Properties predicted by machine learning for real and hypothetical materials (not first-principles results)

ML-r²SCAN run on Sr5Hf3N8 in No. 166 finished: reflectance trough wavelength = 532 nm
ML-r²SCAN+U run on Mn3V7CrNiO24 in No. 160 finished: net spin moment = 0.333 μB/atom